Properties predicted by machine learning for real and hypothetical materials (not calculations):

BeGeTeO6 (space group P-1)
functional: ML-HSE06
predicted energy band gap: 4.00 eV

olivine CoLiAsO4
functional: ML-HSE06
predicted energy band gap: 4.04 eV

Ba2Mg2NiF10 (space group P31c)
functional: ML-HSE06
predicted energy band gap: 6.66 eV

Cu2Na2S3 (space group C2/m, No. 12)
functional: ML-HSE06
predicted energy band gap: 0.00 eV

HfPbO4 (space group I41/a, No. 88)
functional: an ML model of an optimally tuned hybrid with spin-orbit coupling
predicted energy band gap: 3.00 eV

Ti3La2O9 (space group C2/c, No. 15)
functional: ML-DD-r²SCANH
predicted energy band gap: 4.24 eV

double perovskite CdBa2TeO6
functional: ML-HSE06
predicted energy band gap: 2.66 eV

CaGeF6 (space group R-3, No. 148)
functional: ML-HSE06
predicted energy band gap: 9.08 eV

Ru4NaRb4K7Cl24 (space group P-1, No. 2)
functional: ML-HSE06
predicted energy band gap: 1.65 eV

Y9Gd2NdO18 (space group C2, No. 5)
functional: ML-HSE06
remark: 4f levels left out
predicted energy band gap: 5.57 eV

SbOCl2 (space group Fddd, No. 70)
functional: ML-HSE06+D3
predicted energy band gap: 1.42 eV

Cr2ZnO7 (space group P21, No. 4)
functional: ML-DD-r²SCANH with spin-orbit coupling
predicted energy band gap: 5.14 eV

Ca2(NiO4)2·H2O (space group P31)
functional: ML-HSE06
predicted energy band gap: 2.70 eV

AlZnNi3La (space group P2/m, No. 10)
functional: ML-HSE06
predicted energy band gap: 0.00 eV

CuTi2PbO6 (space group Pmm2, No. 25)
functional: ML-HSE06
predicted energy band gap: 3.03 eV

Ir3Ag3Ni5Zn6O18 (space group P-1, No. 2)
functional: ML-HSE06
predicted energy band gap: 0.86 eV

La3WO7 (space group Cmcm)
functional: ML-HSE06
predicted energy band gap: 1.40 eV

SnTiPd2 (space group I4/mmm, No. 139)
functional: ML-HSE06
predicted energy band gap: 0.00 eV

Ba2As2O7 (space group P-1, No. 2)
functional: ML-HSE06
predicted energy band gap: 5.67 eV

C32H34Ta4O2 (space group P-1, No. 2)
functional: ML-HSE06
predicted energy band gap: 2.14 eV

WTl2O4 (space group Pnma, No. 62)
functional: ML-G0W0 with spin-orbit coupling
predicted energy band gap: 4.98 eV

C12F18MnO14S2 (space group P-1, No. 2)
functional: ML-HSE06
predicted energy band gap: 5.01 eV

RbCdPO4 (space group P21/m)
functional: ML-HSE06
predicted energy band gap: 4.87 eV

AgCd8Li3B4S16 (space group Pmc21, No. 26)
functional: ML-HSE06
predicted energy band gap: 2.85 eV